# Predictions of a model fitted to DFT for real and hypothetical materials (not simulated directly)

Calculations on a MgSe0.5Te0.5/MgSe heterostructure, strained to ZnTe (001) with ML-HSE06 with spin–orbit coupling (remark: this method failed a lab check) yield a conduction band offset of the second layer with respect to the first layer of -0.26 eV.

With ML-HSE06 with spin–orbit coupling, we obtain for a GaP0.1875Sb0.8125/Hg0.0625Zn0.9375S0.625Se0.25Te0.125 heterostructure, strained to GaAs (001) (remark: this method failed a lab check) a conduction band offset of the second layer with respect to the first layer of -0.10 eV.

With ML-HSE06 with spin–orbit coupling, we obtain for an In0.75Al0.25As0.75Sb0.25/In0.6875Al0.3125As heterostructure, strained to GaAs (001) (remark: this method failed a lab check) a conduction band offset of the second layer with respect to the first layer of 0.07 eV.

With ML-HSE06 with spin–orbit coupling, we obtain for a Zn0.6875Cd0.3125Se/In0.25Ga0.75As heterostructure, strained to GaSb (001) (remark: this method failed a lab check) a conduction band offset of the second layer with respect to the first layer of -0.43 eV.

Calculations on an In0.25Al0.1875Ga0.5625As/GaAs heterostructure, strained to GaAs (110) with ML-HSE06 with spin–orbit coupling (remark: this method failed a lab check) yield a conduction band offset of the second layer with respect to the first layer of -0.02 eV.

With ML-HSE06 with spin–orbit coupling, we obtain for Si0.125Ge0.875/Ge on Al0.8125Ga0.1875As(001) (remark: this method failed a lab check) a conduction band offset of the second layer with respect to the first layer of -0.02 eV.

Calculations on an In0.0625Ga0.9375As/GaAs0.5625P0.4375 heterostructure, strained to InP (110) with ML-HSE06 with spin–orbit coupling (remark: this method failed a lab check) yield a conduction band offset of the second layer with respect to the first layer of 0.20 eV.

Calculations on an InAs/ZnSe heterostructure, strained to In0.625Al0.375As (001) with ML-HSE06 with spin–orbit coupling (remark: this method failed a lab check) yield a conduction band offset of the second layer with respect to the first layer of 0.74 eV.